Estimates, from a fitted model

Columns: ML-estimated hardness [GPa]; ML-estimated Hill shear modulus [GPa]; ML-estimated volume per atom [Å³ per atom]; ML-estimated bulk modulus B [GPa]; ML-estimated highest zone-center phonon frequency [wavenumbers]
ZnCd3Ti4O12 = 7.2, 63, 11.36, 175, 750
GaCuTeS = 3.52, 29.7, 22.6, 68, 330
Na4Mg(ZrS3)2 = 2.68, 26.6, 20.6, 47.1, 380
SmBaAgS3 = 2.25, 29.0, 24.8, 54, 270
Zr3Al0.22Sn0.88Ga1.8 = 7.1, 66, 19.89, 112, 310
Ta1.4Ba0.6AlC = 6.5, 75, 17.53, 127, 660
Cs3PdF7 = 1.71, 9.9, 20.7, 23.9, 540
Cs5AgSi6Se27 = 1.17, 8.3, 30.9, 14.9, 490
ScB6 = 26.1, 84, 9.16, 174, 1300
Ti0.03W0.97B = 30.8, 215, 10.26, 363, 680
TmFeGe = 5.4, 53, 17.65, 109, 260
MoMg2 = 2.32, 41.9, 18.89, 77, 330
C0.98B0.02 = 84, 414, 6.11, 388, 1400
Rb2Al3 = 2.14, 12.8, 31.7, 24.5, 370
Ta0.9W0.1Co = 13.4, 103, 13.96, 256, 310
In3NbO7 = 7.9, 71, 12.22, 164, 840